{"compound": "La10Y8O27", "space_group": "P1", "method": "ML-r2SCAN meta-GGA", "electronic contribution to the dielectric constant from r2SCAN": 3.92}
{"compound": "ZrSb8Te7Ir7Rh", "space_group": "P-1", "method": "ML-r2SCAN meta-GGA", "electronic contribution to the dielectric constant": 20.2}
{"compound": "RaB4O7", "space_group": "R-3m", "method": "ML-r2SCAN meta-GGA", "electronic contribution to the dielectric constant": 3.03}
{"compound": "Zn3TiVN5", "space_group": "P2_1", "method": "ML-r2SCAN meta-GGA", "electronic contribution to the dielectric constant": 7.75}
{"compound": "NaIn2S3", "space_group": "P21/m", "method": "ML-HSE06 hybrid DFT", "electronic contribution to the dielectric constant": 6.14}
{"compound": "Ta2O5", "space_group": "Pmmn", "method": "ML-r2SCAN and r2SCAN+rVV10", "electronic contribution to the dielectric constant": 4.71}
{"compound": "ordered Na0.25Li1.75PtS2", "space_group": "Cmc2_1", "method": "ML-HSE06 hybrid DFT", "electronic contribution to the dielectric constant": 5.94}
{"compound": "Rb2SrPbCl2F4", "space_group": "Pc", "method": "ML-HSE06 hybrid DFT", "electronic contribution to the dielectric constant": 2.51}
{"compound": "K2CdPt2O6", "space_group": "C2/m", "method": "ML-r2SCAN meta-GGA", "electronic contribution to the dielectric constant from r2SCAN": 4.67}
{"compound": "C4H10CaN2O5", "space_group": "P-1", "method": "ML-r2SCAN meta-GGA", "electronic contribution to the dielectric constant from r2SCAN": 2.46}
{"compound": "post-perovskite CaSnO3", "method": "ML-r2SCAN meta-GGA", "electronic contribution to the dielectric constant from r2SCAN": 3.84}
{"compound": "CH4BaN6O4", "space_group": "P-1", "method": "ML-r2SCAN and r2SCAN+rVV10", "electronic contribution to the dielectric constant": 2.84}
{"compound": "C3H2N2O3", "space_group": "P2_1/c", "method": "ML-r2SCAN meta-GGA", "electronic contribution to the dielectric constant": 2.96}
{"compound": "CuMgCdAlSe4", "space_group": "I-4", "method": "ML-r2SCAN meta-GGA", "electronic contribution to the dielectric constant from r2SCAN": 6.16}
{"compound": "ordered Hf0.5Ti0.5O2", "space_group": "P1", "method": "ML-r2SCAN meta-GGA", "electronic contribution to the dielectric constant": 5.37}
{"compound": "Rb2IrRhSe2S2", "space_group": "P-1", "method": "ML-HSE06 hybrid DFT", "electronic contribution to the dielectric constant": 7.04}
{"compound": "Li21In7B24As17P", "space_group": "P-3m1", "method": "ML-HSE06 hybrid DFT", "electronic contribution to the dielectric constant": 8.6}
{"compound": "Bi2TiO5", "space_group": "C2/c", "method": "ML-HSE06 hybrid DFT", "electronic contribution to the dielectric constant": 4.81}
{"compound": "Ag3Pb2I7", "space_group": "Cm", "method": "ML-r2SCAN meta-GGA", "electronic contribution to the dielectric constant from r2SCAN": 6.10}
{"compound": "AlAs3O9", "space_group": "C2/c", "method": "ML-HSE06 hybrid DFT", "electronic contribution to the dielectric constant": 2.78}
{"compound": "MgMnHfS4", "space_group": "Imma", "method": "ML-r2SCANh", "electronic contribution to the dielectric constant": 5.84}
{"compound": "NaBS2O8", "space_group": "P2/c", "method": "ML-r2SCAN meta-GGA", "electronic contribution to the dielectric constant": 2.30}
{"compound": "Rb3ErF6", "space_group": "P21/c", "method": "ML-r2SCAN meta-GGA", "electronic contribution to the dielectric constant from r2SCAN": 1.99}
{"compound": "Cd2TeSe", "space_group": "Pmc21", "method": "ML-r2SCAN and r2SCAN+rVV10", "electronic contribution to the dielectric constant": 7.00}
{"compound": "UTc3Te4O20", "space_group": "P4/nmm", "method": "ML-r2SCAN meta-GGA", "electronic contribution to the dielectric constant": 5.22}
{"compound": "Zn2Hg3Mo3Se16S", "space_group": "P1", "method": "ML-r2SCAN meta-GGA", "electronic contribution to the dielectric constant from r2SCAN": 8.6}
{"compound": "AuAlCr4S8", "space_group": "F-43m", "method": "ML-r2SCAN and HSE06", "electronic contribution to the dielectric constant": 8.4}
{"compound": "Al3Hg3HO7", "space_group": "Pnma", "method": "ML-HSE06 hybrid DFT", "electronic contribution to the dielectric constant": 4.61}
{"compound": "Ca2Sn3O8", "space_group": "R-3m", "method": "ML-r2SCAN meta-GGA", "electronic contribution to the dielectric constant from r2SCAN": 3.43}
{"compound": "CsHgBi", "space_group": "I4cm", "method": "ML-r2SCAN meta-GGA", "electronic contribution to the dielectric constant from r2SCAN": 11.5}
{"compound": "MnBaF6", "space_group": "R-3", "method": "ML-r2SCAN+U and HSE06", "electronic contribution to the dielectric constant": 2.55}
{"compound": "AgIrS2", "space_group": "P2_1", "method": "ML-r2SCAN meta-GGA", "electronic contribution to the dielectric constant from r2SCAN": 13.6}